an ML model of a dielectric-dependent hybrid+SOC gives the β-AlIn0.5Ga0.5O3–β-Al1.5In0.5O3 heterointerface, pseudomorphic on β-Al0.5Ga1.5O3(010) (remark: this method failed a lab check) a CBO (β-Al1.5In0.5O3 − β-AlIn0.5Ga0.5O3) of 0.8 eV.

ML-r²SCAN gives the (001) surface of Au(NO2)(NO3)4 (space group P21/c) an ionization potential (IP) of 8.2 eV.